Estimates for ideal, clean interfaces

1. Fm-3m LiBr(100) on F-43m ZnTe(100): surrogate r2SCAN+rVV10 work of separation 0.2 J/m2